Wherever a method is named below, the value is a machine-learned estimate of what it would give, not a calculation or measurement. Some random noise has been added.

The entry for the Cr–vacancy complex (Cr_i–V_S) in 2H-WS2 (#194) records the ML-estimated hybrid DFT (HSE06) binding energy (positive if they attract) (between neutral defects) as about 1.6 eV.
The short answer is that the ML-estimated DFT (r2SCAN) segregation energy (minimum dopant energy over interface sites minus its energy within the semiconductor) for Zr on Ge(111) with a single Mn interstitial at the interface (remark: an idealized interface) is -3.1 eV.
Within the ML-estimated hybrid DFT (HSE06) approximation, the binding energy Eb (> 0 is attractive) for neutral defects for the complex formed by a Sb-for-O substitution and a Sr-for-Cu substitution (SbO–SrCu) in cuprite copper(I) oxide takes the value about 0.4 eV.
The ML-estimated hybrid DFT (HSE06) value of the Eb (positive if bound) for neutral defects for the Mn-Mo pair (Mnᵢ–Moᵢ) in cubic cadmium telluride is 3.4 eV.
Checked the ML-estimated r2SCAN+rVV10 impurity-modified work of separation for Tl(0001)/KBr(001) with 5.5e14 B atoms per square centimetre between film and substrate (remark: this method failed a lab check: a work of adhesion's change between two substrates) and got 0.38 J/m^2.
Evaluating the binding energy of the complex (neutral pair from neutral constituents, positive means attraction) for the Au–W complex (Au_i–W_i) in zinc-blende GaSb with ML-estimated hybrid DFT (HSE06) gives 0.4 eV.
The predicted binding energy E_b for neutral pair from neutral constituents (> 0 is attractive) for Hf on Si's site next to interstitial F in diamond cubic Si (Fd-3m), using ML-estimated hybrid DFT (HSE06), is 1.2 eV.
Our ML-estimated DFT (r2SCAN) estimate of the bulk-to-interface segregation energy for the F_i defect placed at the RhGe-on-Si(100) interface (remark: an idealized interface) is -2.13 eV.
